Estimates for ideal, clean interfaces

R-3m Th3N4(0001) on P21/m PbTi3O7(001) by ML-estimated r²SCAN+rVV10 => work of separation 2.33 J/m²
BeO (0001)A (P63mc)/Mg4Nb2O9 (0001) (P-3c1) stack by ML-estimated r²SCAN+rVV10 => work of separation 2.93 J/m²
Cu (100) (Fm-3m)/Co3O4 (100) (Fd-3m) stack by ML-estimated r²SCAN+rVV10 (remark: this method failed a lab check: work of separation) => work of separation 2.53 J/m²
6H SiC(0001)A on P63mc AlN(0001)B by ML-estimated r²SCAN+rVV10 => work of separation 7.04 J/m²
Co2MnSn (100) (Fm-3m)/Co2FeAl (100) (Fm-3m) stack by ML-estimated r²SCAN+rVV10 => work of separation 5.69 J/m²
Hf5Si3 (10-11) (P63/mcm)/MnF2 (110) (P42/mnm) stack by ML-estimated r²SCAN+rVV10 (remark: this method failed a lab check: work of separation) => work of separation 2.26 J/m²
PtCoO2 (0001) (R-3m)/Na (110) (Im-3m) stack by ML-estimated r²SCAN+rVV10 => work of separation 3.5 J/m²
SiGe (110) (F-43m)/BaCu2O2 (100) (I41/amd) stack by ML-estimated r²SCAN+rVV10 => work of separation 0.89 J/m²
F-43m CdS(110) on P-4m2 HgCdTe2(100) [zincblende (110)] by ML-estimated r²SCAN+rVV10 => work of separation 0.3 J/m²
Ni(111) on NaTaO3(001) (orthorhombic perovskite structure) by ML-estimated r²SCAN+rVV10 (remark: this method failed a lab check: a work of adhesion's change between two substrates) => work of separation 1.24 J/m²
Cu(001) on TiAl-ended Ti3AlC(001) (antiperovskite structure) by ML-estimated r²SCAN+rVV10 (remark: this method has passed no lab check, and failed one on pairs that react) => work of separation 3.07 J/m²
V5Si3 (110) (I4/mcm)/TiC (100) (Fm-3m) stack by ML-estimated r²SCAN+rVV10 => work of separation 3.44 J/m²
P42/mnm Ti2N(210) on I4/mmm HfH2(101) by ML-estimated r²SCAN+rVV10 => work of separation 2.82 J/m²
P63/mmc Hf2S(0001) on P4/mmm MnIr(112) by ML-estimated r²SCAN+rVV10 => work of separation 4.34 J/m²
Fe (100) (Im-3m)/TiRu (100) (Pm-3m) stack by ML-estimated r²SCAN+rVV10 => work of separation 4.38 J/m²
P-62m Pt2Ge(10-10) on Pmn21 Cu2HgSiSe4(110) by ML-estimated r²SCAN+rVV10 (remark: this method failed a lab check: work of separation) => work of separation 1.25 J/m²
Co2FeAl (110) (Fm-3m)/LuPO4 (100) (I41/amd) stack by ML-estimated r²SCAN+rVV10 (remark: this method failed a lab check: work of separation) => work of separation 0.95 J/m²
TiIr3 (100) (Pm-3m)/Zr3Te (100) (I-4) stack by ML-estimated r²SCAN+rVV10 => work of separation 4.84 J/m²
lithiophosphate-type Li3PO4 (110)–Pd (001) interface by ML-estimated r²SCAN+rVV10 (remark: this method failed a lab check: a work of adhesion's change between two substrates) => work of separation 0.63 J/m²
C2/m ZnV2O6(001) on Pnnm RuSb2(010) by ML-estimated r²SCAN+rVV10 => work of separation 0.33 J/m²
Mo3Ge (100) (Pm-3n)/Hf5Te4 (100) (I4/m) stack by ML-estimated r²SCAN+rVV10 => work of separation 2.12 J/m²
Fm-3m Pd(110) on I4/mmm Dy2O2Te(103) by ML-estimated r²SCAN+rVV10 (remark: this method failed a lab check: work of separation) => work of separation 1.82 J/m²
Pm-3m ScAl3(100) on R-3m PdCoO2(01-15) by ML-estimated r²SCAN+rVV10 => work of separation 3.86 J/m²
TiSi2 (111) (Fddd)/CoGa (110) (Pm-3m) stack by ML-estimated r²SCAN+rVV10 => work of separation 2.89 J/m²